Output of a DFT surrogate (not calculations)

When non-crystalline SiYMgBON (22.5 at.% Si, 7.4 at.% Y, 5.8 at.% Mg, 3.1 at.% B, 50.1 at.% O and 11 at.% N) is calculated with ML-r2SCAN+rVV10 (remark: a learned potential made the glass), the mass density ρ_m is 3.19 g/cm³.

We ran ML-r2SCAN+rVV10 on amorphous Sb53Ge7Se40 (remark: a learned potential made the glass) and found that its mass density ρ_m is 5.51 g/cm³.

We ran ML-r2SCAN+rVV10 on amorphous P39S28Se28Te5 (remark: a learned potential made the glass) and found that its mass density ρ_m is 3.19 g/cm³.

When non-crystalline Se-Sb-P (29 at.% Sb and 25 at.% P, balance Se) is calculated with ML-r2SCAN+rVV10 (remark: a learned potential made the glass), the mass density ρ_m is 4.67 g/cm³.

We ran ML-r2SCAN+rVV10 on non-crystalline tin zinc germanium oxide (Zn/(Sn+Zn+Ge) = 0.3, Ge/(Sn+Zn+Ge) = 0.06) (remark: a learned potential made the glass) and found that its mass density ρ_m is 6.27 g/cm³.

We ran ML-r2SCAN+rVV10 on non-crystalline B-Bi-O (cation ratio B:Bi = 94:6) (remark: a learned potential made the glass) and found that its mass density ρ_m is 2.41 g/cm³.

When non-crystalline Te-Sb-Ge (17 at.% Sb and 14 at.% Ge, balance Te) is calculated with ML-r2SCAN+rVV10 (remark: a learned potential made the glass), the mass density ρ_m is 5.67 g/cm³.

When non-crystalline Zr₃Ge₂Te₅ is calculated with ML-r2SCAN+rVV10 (remark: a learned potential made the glass), the mass density ρ_m is 5.66 g/cm³.

When non-crystalline tellurium niobium aluminum oxide (Nb/(Te+Nb+Al) = 0.35, Al/(Te+Nb+Al) = 0.09) is calculated with ML-r2SCAN+rVV10 (remark: a learned potential made the glass), the mass density ρ_m is 4.96 g/cm³.

When non-crystalline Se-Sb-Ge (16 at.% Sb and 15 at.% Ge, balance Se) is calculated with ML-r2SCAN+rVV10 (remark: a learned potential made the glass), the mass density ρ_m is 4.59 g/cm³.

When non-crystalline HfZrSiAlON (16 at.% Hf, 8.2 at.% Zr, 6.4 at.% Si, 5 at.% Al, 56.8 at.% O and 7.7 at.% N) is calculated with ML-r2SCAN+rVV10 (remark: a learned potential made the glass), the mass density ρ_m is 6.66 g/cm³.

When amorphous Sn45Zn37Ge18 oxide is calculated with ML-r2SCAN+rVV10 (remark: a learned potential made the glass), the mass density ρ_m is 5.93 g/cm³.

When amorphous Zn49Si26Sn16In9 oxide is calculated with ML-r2SCAN+rVV10 (remark: a learned potential made the glass), the mass density ρ_m is 4.99 g/cm³.

When non-crystalline aluminum zinc silicon oxide (Zn/(Al+Zn+Si) = 0.36, Si/(Al+Zn+Si) = 0.13) is calculated with ML-r2SCAN+rVV10 (remark: a learned potential made the glass), the mass density ρ_m is 3.72 g/cm³.

When non-crystalline Te-Si-Se (18 at.% Si and 12 at.% Se, balance Te) is calculated with ML-r2SCAN+rVV10 (remark: a learned potential made the glass), the mass density ρ_m is 4.85 g/cm³.

When non-crystalline AlYON (32.8 at.% Al, 10.4 at.% Y, 40.9 at.% O and 15.9 at.% N) is calculated with ML-r2SCAN+rVV10 (remark: a learned potential made the glass), the mass density ρ_m is 3.69 g/cm³.